Tl₃Sb₂(NO₃)₃F₆ (C2/c, No. 15), (100) face, from the bulk band edges / ML-DFT-HSE06 / ionization potential (IP) 7.48 eV
BeNiO2 (R-3m), (10-11) surface, from the bulk band edges / ML-DFT-HSE06 / ionization potential (IP) 6.11 eV
CoVAsO₆ (Cmcm, No. 63), (100) face, from the bulk band edges / ML-r2SCAN+U / ionization potential (IP) 7.99 eV
Pb₄BaO₅ (I4, No. 79), (130) face, from the bulk band edges / ML-r2SCAN+rVV10 / ionization potential (IP) 4.35 eV
CaLa₂Te₄ (Cmcm, No. 63), (130) face, from the bulk band edges / ML-r2SCAN+rVV10 / ionization potential (IP) 4.90 eV
Bi₂MoO₆ (P4₂/mnm, No. 136), (211) face, from the bulk band edges / ML-DFT-HSE06 / ionization potential (IP) 6.43 eV
AlO (Imm2, No. 44), (110) face, from the bulk band edges / ML-DFT-HSE06 / ionization potential (IP) 5.58 eV
ZnNi₂V₂O₈ (R-3, No. 148), (01-12) face, from the bulk band edges / ML-r2SCAN+U / ionization potential (IP) 7.78 eV
SrSi2O5 (P-1), (10-1) surface, from the bulk band edges / ML-DFT-r2SCAN / ionization potential (IP) 6.44 eV
CsScS2 (R-3m), (0001) surface, from the bulk band edges / ML-DFT-HSE06 / ionization potential (IP) 1.90 eV
BaAg₂SiSe₄ (I222, No. 23), (010) face, from the bulk band edges / ML-r2SCAN+rVV10 / ionization potential (IP) 4.64 eV
Cs₃CoBr₅ (I4/mcm, No. 140), (101) face, from the bulk band edges / ML-DFT-HSE06 / ionization potential (IP) 7.00 eV
K₂BiPaO₆ (P23, No. 195), (111) face, from the bulk band edges / ML-DFT-HSE06 / ionization potential (IP) 6.29 eV
Ag₂VO₂(PO₄) (C2/m, No. 12), (100) face, from the bulk band edges / ML-DFT-r2SCAN / ionization potential (IP) 6.93 eV
Ba₂RhPaO₆ (Fm-3m, No. 225), (111) face, from the bulk band edges / ML-DFT-HSE06 / ionization potential (IP) 4.49 eV
CaB₂C₂ (I4/mcm, No. 140), (103) face, from the bulk band edges / ML-DFT-r2SCAN / ionization potential (IP) 3.89 eV
CaYAlO₄ (Imm2, No. 44), (001) face, from the bulk band edges / ML-DFT-r2SCAN / ionization potential (IP) 5.28 eV
ThSnO₃ (R-3, No. 148), (10-14) face, from the bulk band edges / ML-r2SCAN+U / ionization potential (IP) 4.99 eV
Ag₂ZnCeTe₄ (Pna2₁, No. 33), (120) face, from the bulk band edges / ML-DFT-r2SCAN / ionization potential (IP) 5.19 eV
La3PtO6 (C2/c), (31-1) surface, from the bulk band edges / ML-DFT-r2SCAN / ionization potential (IP) 4.42 eV
Ba₂GeSe₄ (Pnma, No. 62), (100) face, from the bulk band edges / ML-r2SCAN+rVV10 / ionization potential (IP) 4.87 eV
Sr₂CaWN₄ (Fddd, No. 70), (001) face, from the bulk band edges / ML-DFT-HSE06 / ionization potential (IP) 3.93 eV
GaBN₂ (P2₁, No. 4), (001) face, from the bulk band edges / ML-DFT-HSE06 / ionization potential (IP) 6.98 eV
Ca₂NH (R-3m, No. 166), (10-11) face, from the bulk band edges / ML-DFT-r2SCAN / ionization potential (IP) 2.90 eV
KBSe₂ (P-1, No. 2), (01-1) face, from the bulk band edges / ML-r2SCAN+rVV10 / ionization potential (IP) 4.92 eV
PbO (Fm-3m, No. 225), (111) face, from the bulk band edges / ML-DFT-HSE06 / ionization potential (IP) 4.23 eV
ordered Cs₀.₅Li₀.₅LaO₂ (Cmcm, No. 63), (130) face, from the bulk band edges / ML-DFT-HSE06 / ionization potential (IP) 4.60 eV
TlAlF₄ (P4/mmm, No. 123), (211) face, from the bulk band edges / ML-DFT-r2SCAN / ionization potential (IP) 7.59 eV
Zr2OSe3 (Cmcm), (132) surface, from the bulk band edges / ML-DFT-r2SCAN / ionization potential (IP) 5.92 eV
Ba₂TmFe₃O₈ (P4/mmm, No. 123), (101) face, from the bulk band edges / ML-DFT-HSE06 (remark: 4f levels left out) / ionization potential (IP) 4.54 eV
CaSiO3 (P-1), (10-1) surface, from the bulk band edges / ML-DFT-HSE06 / ionization potential (IP) 7.22 eV
ZnPtF₆ (Fm-3m, No. 225), (100) face, from the bulk band edges / ML-DFT-r2SCAN / ionization potential (IP) 9.27 eV